Estimated by a model fitted to DFT

We ran ML-estimated HSE06 on W on Zn's site next to Zr on Zn's site in InGaZnO4 in P2/m (an ordered alloy) (remark: shallow levels aren't counted) and found that its ε(5+/4+) − E<sub>v</sub> is 1.56 eV.
When Cr migration by the interstitial mechanism in HfZrO4 in Pc (ordered ferroelectric, charge +2) is calculated with ML-HSE06, the migration barrier is 2.44 eV.